Estimates from a network trained on simulations for possibly hypothetical materials (not simulated directly)

[ML-r2SCAN+U] Ca2BSbO6 [P1], at 300 K: median group velocity of heat-carrying phonons = 3.54 km s⁻¹
[ML-r2SCAN+U+rVV10] orthorhombic Lu₂NiO₄ [#66], for T = 300 K: median group velocity of heat-carrying phonons = 2.77 km s⁻¹
[ML-r²SCAN] orthorhombic BaGe₆N₈ [#44], for T = 300 K: median group velocity of heat-carrying phonons = 2.93 km s⁻¹
[ML-r2SCAN+rVV10] BaYAgSe3 [P2/m], at 300 K: median group velocity of heat-carrying phonons = 1.86 km s⁻¹
[ML-r²SCAN] tetragonal CdZnGe₂P₄ [#82], for T = 300 K: median group velocity of heat-carrying phonons = 2.78 km s⁻¹
[ML-r²SCAN] NaLiReF6 [P-31c], at 300 K: median group velocity of heat-carrying phonons = 1.92 km s⁻¹
[ML-r²SCAN] SrCd2CuF8 [P-1], at 300 K: median group velocity of heat-carrying phonons = 2.10 km s⁻¹
[ML-r²SCAN] Sr12Bi3AsP2CO2 [I4mm], at 300 K: median group velocity of heat-carrying phonons = 1.91 km s⁻¹
[ML-r²SCAN] orthorhombic Co₃As₂O₆ [#55], for T = 300 K: median group velocity of heat-carrying phonons = 2.65 km s⁻¹
[ML-r2SCAN+rVV10] La3BeAlTe7 [P63], at 300 K: median group velocity of heat-carrying phonons = 1.65 km s⁻¹
[ML-r²SCAN] monoclinic Ho₂O₂(SeO₄) [#15], for T = 300 K: median group velocity of heat-carrying phonons = 2.45 km s⁻¹
[ML-r²SCAN] orthorhombic Dy₂OSe₂ [#62], for T = 300 K: median group velocity of heat-carrying phonons = 1.87 km s⁻¹